ML-r2SCAN meta-GGA gives Y₉Nb₇Zn₁₂Pt₄Rh₇ (F4̄3m) an interband ε2 (1 eV) of 40.
ML-r2SCAN meta-GGA predicts that ScMn₂Rh (Cmcm) has an interband ε2 (1 eV) of 35.
ML-r2SCAN meta-GGA gives Sr₃Mg₇Au₄ (C2/m) an interband ε2 (1 eV) of 41.
ML-r2SCAN meta-GGA predicts that Zr₃CuSr₃Ge₂ (P2₁) has an interband ε2 (1 eV) of 25.
ML-r2SCAN meta-GGA gives YTiGa₂ (P4/mmm) an interband ε2 (1 eV) of 31.
ML-r2SCAN meta-GGA gives La₈Co₂Ru (C2/m) an interband ε2 (1 eV) of 41.
ML-r2SCAN meta-GGA predicts that BaInGa₂Si₂ (P3̄m1) has an interband ε2 (1 eV) of 29.
ML-r2SCAN meta-GGA predicts that TiRhZn6 (P-6m2) has an interband ε2 (1 eV) of 34.
ML-r2SCAN meta-GGA gives PrCuGe (P6₃/mmc) an interband ε2 (1 eV) of 33.
ML-r2SCAN meta-GGA predicts that Pr₂Al₃Ga₆Si₃Sn (P4/mmm) has an interband ε2 (1 eV) of 74.
ML-r2SCAN meta-GGA gives BaNiSi (Cmce) an interband ε2 (1 eV) of 24.
ML-r2SCAN meta-GGA gives Y24In3Ni20Ru (Pmna) an interband ε2 (1 eV) of 30.